These calculated values have been blurred a little, so none is exact.

Property: upper bound to the energy barrier for migration in three dimensions; system: diffusion of the Se_Si-Vac_Si complex in 4H-silicon carbide (-2 charge state); approximate r2SCAN meta-GGA value: about 5.90 eV.
The upper bound to the energy barrier for migration in three dimensions that approximate r2SCAN meta-GGA assigns to diffusion of the S_O-Vac_O complex in rutile germanium dioxide (+2 charge state) is 2.35 eV.
For Be interstitial migration in ordered crystalline IGZO (+2 charge state), the upper bound to the energy barrier for migration in three dimensions at the approximate r2SCAN meta-GGA level of theory is 3.80 eV.
In this work, the upper-bound migration barrier for 2D percolation within the (0 1 0) plane for Al interstitial migration in ordered ferroelectric HZO (+3 charge state) at the approximate r2SCAN meta-GGA level is 2.9 eV.
Within approximate r2SCAN meta-GGA, the upper bound to the energy barrier for migration in three dimensions for Ca interstitial migration in rutile titanium dioxide (+2 charge state) (remark: The test that the top is a first-order saddle didn't settle) comes to 1.49 eV.
Approximate r2SCAN meta-GGA | N migration by the vacancy mechanism in ZrSiO4 (I41/amd, zircon-type, on O's site, paired with a vacancy of O, charge +1) (remark: In r2SCAN a form with the empty site further from the guest, or the host further rearranged, lies up to 0.5 eV below the lowest compact form; The r2SCAN search in 96 sites also met a path whose top is at only about 1.8 eV) | upper bound to the energy barrier for migration in three dimensions | about 2.45 eV
We consider Fe interstitial migration in hexagonal lanthanum oxide (+1 charge state, unpaired electrons: 3), for which the approximate r2SCAN meta-GGA upper bound to the energy barrier for migration in three dimensions is about 1.2 eV.
The predicted upper bound to the energy barrier for migration in three dimensions for Ar interstitial migration in zircon-type ZrSiO₄ (neutral) (remark: In r2SCAN a form with the displaced host atom further from the guest, or the host further rearranged, lies up to 0.2 eV below the lowest compact form), using approximate r2SCAN meta-GGA, is about 2.16 eV.
The value we adopt for the approximate r2SCAN meta-GGA upper bound to the energy barrier for migration in three dimensions of diffusion of the Sn_La-Vac_La complex in hexagonal lanthanum oxide (-2 charge state) is about 1.78 eV.
Approximate r2SCAN meta-GGA upper bound to the energy barrier for migration in three dimensions for diffusion of the N_O-Vac_O complex in θ-alumina (+1 charge state): about 3.66 eV.
Approximate r2SCAN meta-GGA puts the upper bound to the energy barrier for migration in three dimensions for Ar migration by the interstitial mechanism in YOF (R-3m, rhombohedral, charge 0) at about 2.90 eV.
Approximate r2SCAN meta-GGA upper bound to the energy barrier for migration in three dimensions for Sb interstitial migration in zircon-type ZrSiO₄ (-1 charge state): 0.93 eV.
What does approximate r2SCAN meta-GGA give for the upper bound to the energy barrier for migration in three dimensions of Zr migration by the interstitial mechanism in WSe2 (P63/mmc, bulk 2H, charge +2, unpaired electrons: 2) (remark: r2SCAN's barrier changed by -0.15 eV from the smaller supercell to the larger, so it may not be converged in the cell's size)? 3.62 eV.
Within approximate r2SCAN meta-GGA, the upper bound to the energy barrier for migration in three dimensions for Ge migration by the interstitial mechanism in Al2O3 (C2/m, θ-phase, charge +4) (remark: In r2SCAN a form with the displaced host atom further from the guest, or the host further rearranged, lies up to 0.2 eV below the lowest compact form) comes to 2.50 eV.
Approximate r2SCAN meta-GGA | Pd interstitial migration in polar orthorhombic hafnium oxide (+2 charge state) | upper bound to the energy barrier for migration in three dimensions | 4.04 eV
As for P interstitial migration in bulk 2H-tungsten diselenide (+1 charge state) (remark: r2SCAN's barrier changed by +0.12 eV from the smaller supercell to the larger, so it may not be converged in the cell's size; At the lowest form or the saddle a carrier is only weakly bound, and spreads over much of the supercell), the upper bound to the energy barrier for migration in three dimensions with approximate r2SCAN meta-GGA comes out at about 2.39 eV.
Q: What is the approximate r2SCAN meta-GGA upper-bound migration barrier for 2D percolation within the (0 1 0) plane for C migration by the interstitial mechanism in HfO2 (Pca21, polar orthorhombic, charge -2)? A: about 1.55 eV.
With exchange and correlation described by approximate r2SCAN meta-GGA, the upper bound to the energy barrier for migration in three dimensions for diffusion of the C_N-Vac_N complex in wurtzite aluminum nitride (+2 charge state) is 4.0 eV.
